Crystal; Symmetry; Theory; Result
AsIn3Ti12; Pmmm; ML-DFT-r2SCAN; resistivity times mean free path 23.2 ×10⁻¹⁶ Ω m²
Ca8Se10SnSr; R-3m; ML-r2SCAN and r2SCAN+rVV10; ionic permittivity 10.1